{"formula": "PbZrO3/CaSnO3 on KTa0.5Sb0.5O3(001)", "xc": "an ML model of a dielectric-dependent hybrid + SOC", "remark": "this method failed a lab check", "electron barrier from the first layer into the second [eV]": 0.03}
{"formula": "NaTaO₃/PbGe₀.₇₅Zr₀.₂₅O₃ interface, coherently strained to (001)-oriented LaAl₀.₇₅Sc₀.₂₅O₃", "xc": "an ML model of a dielectric-dependent hybrid + SOC", "remark": "this method failed a lab check", "electron barrier from the first layer into the second [eV]": -0.04}